Q: What does ML-r2SCAN meta-GGA give for In2LiAsS2 [I-4m2, #119]?
A: The electronic dielectric permittivity εel (r2SCAN meta-GGA) is 6.58.

Q: What does ML-r2SCAN with HSE06 band edges give for interstitial Li in Na2Ge3P3 [C2/m] (in the growth that favours it most) (remark: further charges may be stable)?
A: The ΔHf (EF = E_VBM + Eg/2) is 0.81 eV.

Q: What does ML-r2SCAN+rVV10 with HSE06 band edges give for a Pm-3m TlBr (110)/Pnma CsPbBr3 (010) stack?
A: The valence band discontinuity ΔEv (positive if higher in TlBr) is -0.54 eV.

Q: What does ML-HSE06 hybrid DFT give for the (110) surface of Li4CuTiSi2O9 [P4mm] (from the bulk band edges)?
A: The ionization potential is 6.97 eV.

Task: estimate the ML-HSE06 hybrid DFT result for Bi3As2PSe3S6 [Cm].
Answer: high-frequency dielectric constant 10.9

Q: What does ML-r2SCAN meta-GGA give for Ca2PdPt intermetallic [Fm-3m, #225]?
A: The estimated electronic band gap is 0.00 eV.

Task: estimate the ML-r2SCAN+rVV10 result for K4YAuICl6 [P2/m].
Answer: effective mass of electrons 2.19 m_e

Task: estimate the ML-HSE06 hybrid DFT result for an O_Cl center in ordered MgBr0.5Cl1.5 [R-3m, #166] (remark: further charges may be stable).
Answer: E(-1/0) - E_VBM 1.96 eV

Q: What does ML-HSE06 with spin–orbit coupling give for the AlxGa1−xN (x = 0.6875)/InxGa1−xN (x = 0.0625) heterojunction, (0001) orientation, at the in-plane lattice constant of InN (remark: this method failed a lab check)?
A: The conduction band discontinuity ΔEc (positive if higher in In0.0625Ga0.9375N) is -0.71 eV.

Task: estimate the ML-r2SCAN meta-GGA result for NaSrBO3 (sodium strontium orthoborate) [P21/c, #14].
Answer: bulk modulus K 75 GPa

Task: estimate the ML-r2SCAN+rVV10 with HSE06 band edges result for a Li_Hg center in In4HgP4Se [P321, #150] (remark: further charges may be stable).
Answer: E(-1/0) - E_VBM 0.06 eV

Q: What does ML-r2SCAN with HSE06 band edges give for a V_Ag center in AgSrPO4 [Cmcm, #63] (remark: further charges may be stable)?
A: The E(-1/0) - E_VBM is 1.16 eV.

Task: estimate the ML-r2SCAN with hybrid band edges result for a film of amorphous Ba0.9B0.1Te1.05 on 4H-SiC (remark: a learned potential made the glass; this method failed a lab check).
Answer: CBO (Ba0.9B0.1Te1.05 relative to 4H-SiC) 0.22 eV

Task: estimate the ML-r2SCAN+rVV10 result for Y2HfTa2Sb2Au [R-3m, #166].
Answer: estimated electronic band gap 0.00 eV

Task: estimate the ML-r2SCAN+rVV10 with HSE06 band edges result for monolayer GeSe on Cu(100) (remark: this method failed a lab check).
Answer: Ec − EF at the interface 0.81 eV

Task: estimate the ML-HSE06 with spin–orbit coupling result for the In0.25Al0.1875Ga0.5625N/In0.3125Al0.25Ga0.4375N heterojunction, (0001) orientation, at the in-plane lattice constant of Al0.6875Ga0.3125N (remark: this method failed a lab check).
Answer: valence band discontinuity ΔEv (positive if higher in In0.25Al0.1875Ga0.5625N) -0.02 eV